Surrogate-model predictions

monoclinic HfO2 [P21/c], Al_Hf substitution paired with a manganese interstitial
functional: ML-estimated HSE06
remark: shallow levels aren't counted
ε(0/-1) referenced to the valence band edge: 3.94 eV